Machine-learning estimates, not calculations

| Compound | Theory | Remark | Result |
|---|---|---|---|
| β-W(100) on a Si(100) substrate | ML-predicted r2SCAN+rVV10 | this method failed a lab check: work of separation | work of separation per unit area 4.43 J/m2 |
| Ti(0001) on NbSi2(11−21) (C40 structure) | ML-predicted r2SCAN+rVV10 | this method has passed no lab check, and failed one on pairs that react | interface separation energy 4.37 J/m2 |
| AuI(001) on a Si₃Ge(210) [diamond structure (310)] substrate | ML-predicted r2SCAN+rVV10 | - | work of separation per unit area 0.4 J/m2 |
| Fm-3m YH2(110) on P63/mmc Pm(0001) | ML-predicted r2SCAN+rVV10 | - | work of separation per unit area 1.65 J/m2 |
| Pnma PdSi(101) on P-3m1 PtSe2(0001) | ML-predicted r2SCAN+rVV10 | - | work of separation per unit area 0.89 J/m2 |
| Ba₂PbO₄(110) on a RbTmO₂(0001) substrate | ML-predicted r2SCAN+rVV10 | - | work of separation per unit area 0.37 J/m2 |
| F-43m AlSb(111)B on Fd-3m C(111) | ML-predicted r2SCAN+rVV10 | - | work of separation per unit area 3.33 J/m2 |
| SrBi₂O₄(100) on a Th₃P₄(110) substrate | ML-predicted r2SCAN+rVV10 | - | work of separation per unit area 0.76 J/m2 |